Neural-network predictions for real and hypothetical materials (not simulated directly)

According to ML-r²SCAN, amorphous BaO-TiO2 (34 mol% TiO2, balance BaO) (remark: a learned potential made the glass) has a static dielectric constant of 15.6. At the ML-RPBE level, the TiAl2Ge (114) surface (space group No. 119) shows an adsorption energy of N by RPBE of -1.18 eV. According to ML-r²SCAN, LiSr2RhO6 (space group No. 14) has a formation energy of -1.89 eV/atom. At the ML-r2SCAN with hybrid band edges level, GaN covered by a-Al0.9Ti0.1O1.13N0.28 (remark: a learned potential made the glass; this method failed a lab check) shows an electron barrier of 1.79 eV. According to ML-r2SCAN+rVV10 with HSE06 band edges, C-type Dy2O3(110) deposited on rhombohedral RbHoO2(10-14) (remark: 4f levels left out) has a valence offset (film less substrate) of -0.28 eV. According to ML-r²SCAN, neutral V_N in In11Mo5N15 (space group No. 107) (N-rich growth conditions) has a formation energy of 0.32 eV. According to ML-r2SCAN+rVV10, amorphous Si93N7 at 2.408 g/cm³ (remark: a learned potential made the glass) has a formation energy of 0.15 eV/atom. According to ML-r2SCAN+rVV10, the RuAl(110)/MoN(10−10) interface (remark: this method failed a lab check) has a work of separation of 3.23 J/m².